These notes report only estimates from a machine-learned model of what the named methods would give, not calculations or measurements. Some random noise has been added.

Density functional theory with ML-r2SCAN puts the segregation energy per dopant atom for Be at a site normally held by Si at the interface of Si(110) with an overlayer of Ru (remark: an idealized interface) at -2.6 eV.
Note that the ML-HSE06 attachment energy (one extra neutral interstitial joining a neutral cluster, positive if bound) for the Pt interstitial trapped by the dopant-decorated vacancy Mg4V in Ge is about 3.1 eV.
Using ML-r2SCAN+rVV10, we find that the relaxed work of separation (cost per unit area of detaching the film, with the impurity on the more favourable face) for an interface holding 8.4 atoms of Cr per square nanometre between Cu(001) and VN(110) (rock salt structure) (remark: this method has passed no lab check, and failed one on pairs that react) is 3.35 J/m2.
Result for the Cd(0001)/SnO(001) (litharge structure) stack with H at 1/2 monolayer coverage between the layers (remark: this method failed a lab check: a work of adhesion's change between two substrates), ML-r2SCAN+rVV10 level, relaxed work of adhesion: 0.5 J/m².
In this work, the defect-pair binding energy for a complex of Mo on the In sublattice and substitutional Cl on the O site at nearest-neighbour separation in In2O3 (remark: all defects neutral) at the ML-HSE06 level is about -0.2 eV.
ML-r2SCAN predicts the relaxed interfacial work of separation for TiN(001) deposited over 3.8 H atoms per square nanometre on ε-TaN-type TaN(11-20) (remark: not checked against measurements) to be 0.3 J/m².
The value we adopt for the ML-HSE06 neutral binding energy (referenced to the two isolated neutral defects, positive if pairing is favoured) of Ge with the S_i defect sitting right next to substitutional Ti is 1.8 eV.
With ML-HSE06, the binding energy for bulk 2H-WS2 containing the H-on-S substitution and the Ti interstitial as nearest neighbours (remark: all defects neutral) is 1.6 eV.
The defect binding energy (pair and separate parts all uncharged, positive means bound) obtained with ML-HSE06 for a single S interstitial next to a single Cu interstitial in rutile TiO2 is 1.20 eV.
Question: For Pd(111)/wurtzite-type BeO(10-10) with an amount of Cl equivalent to 2/3 ML between film and substrate (remark: not checked against measurements), what is the relaxed interfacial work of separation in ML-r2SCAN? Answer: about 0.2 J/m².
Checked the ML-r2SCAN interface segregation energy for Mg on the Si sublattice located at the Si(111)/ScSi (CrB type) boundary (remark: an idealized interface) and got about -1.93 eV.
Based on ML-r2SCAN, the interface segregation energy (lowest-energy interface site minus semiconductor bulk site) for the amorphous Al2Hf2O7/Si(001) interface with interstitial Mn (remark: an idealized interface; a learned potential made the glass) is estimated at -0.5 eV.
The table lists the ML-r2SCAN segregation energy (energy change on moving the dopant from inside the semiconductor to its most stable interface site) for Sb on a host lattice site at the SiGe(001) face beneath a layer of amorphous Ca0.8Ge0.2O1.2 (remark: an idealized interface; a learned potential made the glass) as 0.0 eV.
The ML-r2SCAN result for the bulk-to-interface segregation energy of interstitial Nb located at the Ge(111)/Hf5Ge3 (Mn5Si3 type) boundary (remark: an idealized interface) is -3.2 eV.
Within ML-HSE06, the pair binding energy (energy of the isolated neutral defects minus that of the neutral pair) for N occupying one O site as a nearest neighbour of N substituting for O in wurtzite ZnO comes to 0.00 eV.
The ML-HSE06 data give the association energy (energy released on pairing, with all species neutral) for Be occupying one W site as a nearest neighbour of one C atom in place of a host S atom in monolayer WS2 as about 2.0 eV.
